These calculated values have been blurred a little, so none is exact.

We consider P substituting for Si in plane 5 (site 1, 4 Si neighbors) at the a-Ti$_{0.33}$Si$_{0.67}$/Si interface, sample 1, for which the approximate r2SCAN (VASP, relaxed, force limit: 0.01) electron Schottky barrier shift Δφ$_{Bn}$ is -1.09 eV.
Checked the approximate r2SCAN+rVV10 with HSE06 band edges valence band offset of GaS with respect to HfNI for HfNI on GaS (remark: this method failed a lab check: barrier for holes) and got about -2.14 eV.
Based on approximate HSE06, the E(-2/-3) - E$_{VBM}$ for the (Va$_\text{Ga}$ + Al$_\text{Ga}$) complex in β-gallium oxide (remark: the host may rearrange around Al_Ga–v_Ga(-2); Al_Ga–v_Ga can rearrange into a lower defect) is estimated at about 2.16 eV.
The entry for Pd$_{2}$Si(0001) [P$\bar{6}$2m]/C(0001) [P6$_{3}$/mmc] records the approximate r2SCAN+rVV10 work of separation as 0.30 J/m².
The value we adopt for the approximate r2SCAN+rVV10 with HSE06 band edges valence band offset of BiITe with respect to GaSe of GaSe on BiITe (remark: this method failed a lab check: barrier for holes) is about 0.9 eV.
For the (N$_\text{O}$ + C$_\text{O}$) complex in baddeleyite-type hafnium oxide (remark: C_O–N_O(+7) may not be converged; the host may rearrange around C_O(+6); C_O(+6) may not be converged; a level of C_O–N_O may be missing), we find the approximate PBE0 E$_{b}$ (energy released on pairing) for C$_\text{O}^{+6}$ + N$_\text{O}^{+1}$ -> (C$_\text{O}$–N$_\text{O}$)$^{+7}$ to be about 0.70 eV.
In the case of diffusion of nitrogen-site arsenic via nitrogen vacancies in β-silicon nitride (+1 charge state), the highest transition state energy for dopant hopping from approximate r2SCAN is about 4.33 eV.
We report the approximate r2SCAN interface segregation energy with respect to a bulk-like site in In$_{0.5}$Ga$_{0.5}$As for Ge in place of Al, Ga or In at the interface of In0.5Al0.5As on In0.5Ga0.5As(001) (0.72×10¹⁴ per cm²) as about 0.0 eV.
In approximate r2SCAN+rVV10, the work of separation associated with W(110) [Im$\bar{3}$m]/Gd$_{2}$O$_{3}$(110) [Ia$\bar{3}$] (remark: this method failed a lab check: work of separation) is 1.38 J/m².
At the approximate r2SCAN with HSE06 band edges level, the n-type Schottky barrier height for Ge(111) covered by ScNi$_{2}$ (remark: this method failed its lab check) is about 0.67 eV.
Question: For sample 1 of silicon contacted by amorphous Pt$_{0.50}$Si$_{0.50}$ with the Si atom at site 4 of plane 1 (adjacent to 1 Pt and 3 Si) replaced by Sb, what is the impurity segregation energy from the bulk in approximate r2SCAN (VASP, relaxed)? Answer: -1.10 eV.
In this work, the migration energy in the (0 0 1) plane for Hf migration by the interstitial mechanism in YOF (R-3m, rhombohedral, charge +4) (remark: r2SCAN's barrier changed by +0.34 eV from the smaller supercell to the larger, so it may not be converged in the cell's size; In r2SCAN the search met a form with two or more host atoms on other elements' sites, 3.1 eV under the path's top; The lowest form's or the saddle's largest moves, in the smaller cell and then in HSE06, add up to over 0.8 Å, so HSE06's value is less sure) at the approximate r2SCAN level is about 3.5 eV.
In this work, the conduction band offset of Al$_{0.3125}$Ga$_{0.6875}$N with respect to Al$_{0.875}$Ga$_{0.125}$N for a Ga$_{0.125}$Al$_{0.875}$N/Ga$_{0.6875}$Al$_{0.3125}$N heterostructure on a (0001) AlN substrate at the approximate HSE06+SOC level is -0.8 eV.
Method: approximate r2SCAN; property: migration energy in the (0 0 1) plane; structure: diffusion of titanium-site tungsten via titanium vacancies in hcp titanium; value: 0.9 eV.
The E$_{b}$ (energy released on pairing) for neutral defects for the (O$_\text{C}$ + As$_\text{C}$) complex in cubic diamond (carbon) (remark: As_C–O_C(0) has rearranged away from the named sites), according to approximate HSE06, is 4.4 eV.
Question: For diffusion of tungsten-site manganese via tungsten vacancies in bcc tungsten, what is the E$_{a}$ for diffusion in approximate r2SCAN? Answer: 5.86 eV.
The predicted migration barrier along [0 0 1] for N migration by the vacancy mechanism in HfO2 (Pca21, polar orthorhombic, on O's site, paired with a vacancy of O, charge +1), using approximate r2SCAN, is about 1.01 eV.
